| compound | symmetry | functional | predicted fundamental gap including spin–orbit effects [eV] |
|---|---|---|---|
| Zr3Co8Pd | R3m, rhombohedral | ML-r2SCAN meta-GGA | 0.00 |
| UGeF7 | P21 | ML-r²SCAN+U | 1.77 |